Q: What does ML-r²SCAN+D3 give for amorphous Ge17Sb4Se79 (remark: a learned potential made the glass)?
A: The energy of formation per atom is -0.1 eV/atom.

Q: What does ML-r2SCAN give for melt-quenched amorphous Al0.43Si0.33Y0.24O1.665 (remark: a learned potential made the glass)?
A: The energy of formation per atom is -3.2 eV/atom.

Q: What does ML-r2SCAN give for amorphous Sb49Mg20Sc17Y14 oxide (remark: a learned potential made the glass)?
A: The energy of formation per atom is -2.6 eV/atom.

Task: estimate the ML-r²SCAN+D3 result for melt-quenched amorphous Ga0.22Ge0.25Se0.53 (remark: a learned potential made the glass).
Answer: energy of formation per atom -0.3 eV/atom

Q: What does ML-r²SCAN+D3 give for melt-quenched amorphous Ga0.17Ge0.33Si0.11Te0.2Se0.19 (remark: a learned potential made the glass)?
A: The energy of formation per atom is -0.1 eV/atom.

Q: What does ML-r²SCAN+D3 give for melt-quenched amorphous Si0.05Sb0.11Se0.65S0.19 (remark: a learned potential made the glass)?
A: The energy of formation per atom is -0.1 eV/atom.

Q: What does ML-r2SCAN give for amorphous As oxynitride with 23% N (remark: a learned potential made the glass)?
A: The energy of formation per atom is -1.4 eV/atom.

Q: What does ML-r2SCAN give for melt-quenched amorphous Si0.56Y0.36Mg0.08O1.74 (remark: a learned potential made the glass)?
A: The energy of formation per atom is -3.2 eV/atom.

Q: What does ML-r²SCAN+D3 give for amorphous Ge55S36Se9 (remark: a learned potential made the glass)?
A: The energy of formation per atom is -0.1 eV/atom.

Task: estimate the ML-r²SCAN+D3 result for melt-quenched amorphous Ge0.11As0.14Sb0.28S0.47 (remark: a learned potential made the glass).
Answer: energy of formation per atom -0.1 eV/atom

Task: estimate the ML-r2SCAN result for amorphous As86Ti11Al3 oxide (remark: a learned potential made the glass).
Answer: energy of formation per atom -2.0 eV/atom

Q: What does ML-r2SCAN give for melt-quenched amorphous Si0.65Zr0.35O2 (remark: a learned potential made the glass)?
A: The energy of formation per atom is -3.1 eV/atom.

Q: What does ML-r²SCAN+D3 give for melt-quenched amorphous As0.29Sb0.14Se0.48S0.09 (remark: a learned potential made the glass)?
A: The energy of formation per atom is -0.1 eV/atom.

Task: estimate the ML-r2SCAN result for melt-quenched amorphous Al0.55Si0.41La0.04O1.705 (remark: a learned potential made the glass).
Answer: energy of formation per atom -3.1 eV/atom

Task: estimate the ML-r²SCAN+D3 result for melt-quenched amorphous As0.24Te0.4Se0.36 (remark: a learned potential made the glass).
Answer: energy of formation per atom 0.1 eV/atom

Q: What does ML-r²SCAN+D3 give for melt-quenched amorphous Ge0.34Sb0.31Te0.22S0.13 (remark: a learned potential made the glass)?
A: The energy of formation per atom is 0.0 eV/atom.

Task: estimate the ML-r²SCAN+D3 result for melt-quenched amorphous Ge0.2Si0.23Sb0.1Te0.37Se0.1 (remark: a learned potential made the glass).
Answer: energy of formation per atom 0.0 eV/atom

Task: estimate the ML-r²SCAN+D3 result for melt-quenched amorphous Ge0.1As0.06Sb0.26Se0.58 (remark: a learned potential made the glass).
Answer: energy of formation per atom -0.2 eV/atom

Task: estimate the ML-r2SCAN result for amorphous Si65La30Y5 oxynitride with 33% N (remark: a learned potential made the glass).
Answer: energy of formation per atom -2.6 eV/atom

Q: What does ML-r²SCAN+D3 give for melt-quenched amorphous Ge0.41Sb0.1Te0.49 (remark: a learned potential made the glass)?
A: The energy of formation per atom is 0.1 eV/atom.

Q: What does ML-r2SCAN give for melt-quenched amorphous Mg0.42Si0.32Sc0.26O1.45 (remark: a learned potential made the glass)?
A: The energy of formation per atom is -3.1 eV/atom.

Q: What does ML-r²SCAN+D3 give for melt-quenched amorphous As0.46Te0.54 (remark: a learned potential made the glass)?
A: The energy of formation per atom is 0.1 eV/atom.

Q: What does ML-r2SCAN give for amorphous Se57Mg30Ti13 oxynitride with 15% N (remark: a learned potential made the glass)?
A: The energy of formation per atom is -1.9 eV/atom.

Q: What does ML-r²SCAN+D3 give for melt-quenched amorphous As0.26Sb0.07Se0.67 (remark: a learned potential made the glass)?
A: The energy of formation per atom is 0.0 eV/atom.